Estimated by a model fitted to DFT

Compound; Space group; System; Method; Remark; Result
HfO2; Pca21; complex of Re substituting for Hf and an extra, interstitial Ni atom; estimated HSE06; -; binding energy for Re_Hf(-1) + Ni_i(0) → Re_Hf–Ni_i(-1) 0.91 eV
HfZrO4; Pc; single La atom replacing Hf next to a single Sc atom replacing Hf, an ordered alloy; ML-predicted HSE06; shallow levels aren't counted; +2/+1 thermodynamic level (from VBM) 0.44 eV
wurtzite AlN; -; Mn_Al-Sc_Al pair; estimated HSE06; -; binding energy (positive if they attract) (Fermi level at the valence band's top) 0.04 eV
zinc-blende CdTe; -; Co on interstitial sites [0]; ML-HSE06; -; migration energy 0.33 eV
NiSi2; -; Si-site Ga with an adjacent Si vacancy, fluorite-type; surrogate r2SCAN; -; migration barrier 1.74 eV
α-quartz SiO2; -; single Li interstitial immediately neighbouring Ag occupying one Si site; ML-estimated HSE06; shallow levels aren't counted; transition level for +1/0 relative to the VBM 0.73 eV
cubic Y2O3; Ia-3; nearest-neighbor pair of a P atom occupying an O site and Cl in place of one O atom; estimated HSE06; -; binding energy (positive if they attract) (between neutral defects) 2.95 eV
rhombohedral LaAlO3; -; 1NN complex of the Zr_La substitutional defect with Ti at a site normally held by La; ML-HSE06; -; binding energy (positive if they attract) (Fermi level at the conduction band's bottom) 0.27 eV
litharge-type SnO; -; N_O-Ta_Sn pair; ML-HSE06; -; E_B (neutral) 1.04 eV
ZrO2; P21/c; Mo(i) carrying total charge +3, monoclinic; estimated HSE06; -; rate-limiting migration barrier 2.43 eV
alpha-quartz GeO2; P3121; substitutional niobium on the germanium sublattice next to a selenium atom occupying an oxygen site; estimated HSE06; -; binding energy (attraction positive) for Nb_Ge(0) + Se_O(0) → Nb_Ge–Se_O(0) 0.39 eV
Si; -; W in interstitial configuration in the 0 charge state, diamond-cubic; estimated r2SCAN; -; migration barrier 1.97 eV
tungstenite (WS2); P63/mmc; substitutional Te on the S site and the S monovacancy side by side; ML-predicted HSE06; -; complex binding energy for total charge 0 0.23 eV
monoclinic Ga2O3; -; complex of Br substituting for O and S substituting for O; surrogate HSE06; -; Fermi-level-dependent binding energy at the host's own trapped hole's level -0.84 eV
hexagonal La2O3; -; Ga on La's site next to Mo on La's site; estimated HSE06; -; reaction energy gain for Ga_La(-2) + Mo_La(0) → Ga_La–Mo_La(-2) 0.37 eV
anatase TiO2; -; Li_Ti-Na_i complex; surrogate HSE06; shallow levels aren't counted; transition level above valence band (+1/0) 1.19 eV